crystal & theory & barrier height Φ$_{Bn}$ [eV] \\
\hline
Y(0001)–NaTaO$_3$(001) interface & ML-r2SCAN+rVV10 with HSE06 band edges & -0.02 \\